Estimates, from a fitted model

# ML-estimated band-gap energy [eV]; ML-estimated volume per atom [Å^3]
FeOF2 2.06 11.68
Pb2LiAsO4 3.09 16.44
SnSrCu2Se4 (I-42m) 1.55 25.1
erbium aluminate 7.85 10.07
In2CuS3I 1.68 25.5
Li6Rb3BrO10 3.24 13.84
Tb0.8Ce0.2Cu3Te3 0.36 23.3
strontium nitride 0.99 22.8
Tl3.4Y0.6PbTe3 0.49 32.4
RbErCaSe3 3.10 28.9
KNd0.03Dy0.97S2 3.79 25.9
Mn0.3Mg0.7Se 3.19 22.6
KTmSe2 3.22 28.0
BiVO3 0.88 12.05
MgSmAsO 2.00 18.79
LaSb(SeO3)3 4.26 15.02